# ML estimates for materials that may not exist

Q: What does ML-r2SCAN+rVV10 give for LaPtTe [C2/m, monoclinic]?
A: The mean ε2 over 800–2500 nm (interband only, no Drude term) is 5.9.

Q: What does ML-r2SCAN shifted to the HSE06 gap give for Mn3Ti2SnO12 [Cmm2, orthorhombic]?
A: The refractive index along the c axis at 589 nm is 2.72.